Every entry in this file is a machine-learned estimate of what the listed functional would return, not a calculated or measured result. Some random noise has been added.

The surrogate r2SCAN data give the relaxed interfacial work of separation for Au(111) on RuO2(100) with 1.2e15 atoms/cm² of B trapped beneath the film (remark: not checked against measurements) as 0.5 J m⁻².
[surrogate r2SCAN+rVV10] The separation energy per unit area (after relaxation, impurity kept on the side that minimizes the energy) for an overlayer of NiAl(110) on Ta2C(01-11) with C at an areal density of 7.2 nm^-2 at the buried interface (remark: this method has passed no lab check, and failed one on pairs that react) is 3.36 J m⁻².
This section concerns the Sb(0001)/Re-terminated ReB2(0001) boundary decorated with N impurities at 9.5e14 cm⁻² (remark: this method has passed no lab check, and failed one on pairs that react), whose relaxed work of separation (cost per unit area of detaching the film, with the impurity on the more favourable face) in surrogate r2SCAN+rVV10 is about 0.8 J m⁻².
Surrogate r2SCAN predicts the relaxed work of separation (impurity left on the energetically preferred surface) for CuAu(101) in contact with C49-type TiSi2(010) across an interface containing F at 3.2 atoms per nm² (remark: not checked against measurements) to be 1.0 J m⁻².
For Al(111) deposited over 4.8 atoms of B per square nanometre on Li2O(111) (remark: not checked against measurements), the surrogate r2SCAN work of adhesion (energy per area to part the interface into relaxed surfaces, leaving the impurity where the energy is lower) is about 0.52 J m⁻².
Checked the surrogate r2SCAN impurity-modified work of separation for an interface holding 7.3e14 atoms/cm² of Mn between Fe(110) and O-terminated PdCoO2(0001) (remark: not checked against measurements) and got about 3.1 J m⁻².
Here the work of separation (relaxed, with the impurity staying on whichever surface gives the lower energy) for an interface holding N at a coverage of 2/3 ML between Rh(001) and β-gallia-type Ga2O3(100) (remark: not checked against measurements) is given by surrogate r2SCAN as 0.16 J m⁻².
